Q: What does ML-DFT-r2SCAN give for NbAgH₇C₆N₅ (Pbcn)?
A: The ∂Eg/∂p is -143 meV/GPa.

Q: What does ML-r²SCAN+rVV10 give for C₆H₁₄Cl₃Sn₂NaS₈ (P-1)?
A: The ∂Eg/∂p is 0 meV/GPa.

Q: What does ML-DFT-r2SCAN give for InAcS₃ (C2/c)?
A: The ∂Eg/∂p is 16 meV/GPa.

Task: estimate the ML-r²SCAN+rVV10 result for BiLi₂CsS₃ (P2₁/c).
Answer: ∂Eg/∂p -10 meV/GPa

Q: What does ML-DFT-r2SCAN give for CeBa₂O₄ (Pbam)?
A: The ∂Eg/∂p is 5 meV/GPa.

Q: What does ML-DFT-r2SCAN give for Na4BiF7 (F-43m)?
A: The ∂Eg/∂p is 16 meV/GPa.

Q: What does ML-r²SCAN+U give for BaGeMo₂O₈ (R-3)?
A: The ∂Eg/∂p is -69 meV/GPa.

Q: What does ML-DFT-r2SCAN give for Mg₂Ge₃Se₂S₆ (I-42m)?
A: The ∂Eg/∂p is 17 meV/GPa.

Task: estimate the ML-r²SCAN+rVV10 result for Hf₃O₇ (P2₁/c).
Answer: ∂Eg/∂p 5 meV/GPa

Task: estimate the ML-r²SCAN+U result for BaInWO6 (P42nm).
Answer: ∂Eg/∂p 1 meV/GPa

Q: What does ML-r²SCAN+rVV10 give for RaSr2Al2As4 (C2/m)?
A: The ∂Eg/∂p is -44 meV/GPa.

Task: estimate the ML-DFT-r2SCAN result for IrLiCsF₆ (P312).
Answer: ∂Eg/∂p -15 meV/GPa

Task: estimate the ML-DFT-r2SCAN result for Rh₂Ga₂InAl₃Y₄O₁₈ (Ibca).
Answer: ∂Eg/∂p 10 meV/GPa

Task: estimate the ML-DFT-r2SCAN result for Ga₂ScYO₆ (R3).
Answer: ∂Eg/∂p 43 meV/GPa

Task: estimate the ML-DFT-r2SCAN result for Bi₃Na₂RbCl₆F₁₂ (P-1).
Answer: ∂Eg/∂p -21 meV/GPa

Q: What does ML-DFT-r2SCAN give for OsSnBa₂O₇ (Pnma)?
A: The ∂Eg/∂p is -1 meV/GPa.